Estimated by a model fitted to DFT

With ML-predicted HSE06, we obtain for substitutional C on the Si sublattice next to a Ti atom occupying a Si site in 4H-SiC a complex binding energy, C_Si(0) + Ti_Si(0) → C_Si–Ti_Si(0) of 0.07 eV.
Calculations on Se at a site normally held by O immediately neighbouring a single Li atom replacing Hf in monoclinic HfO2 in P21/c with ML-estimated HSE06 (remark: shallow levels aren't counted) yield a E(-1/-3) − E_VBM of 2.94 eV.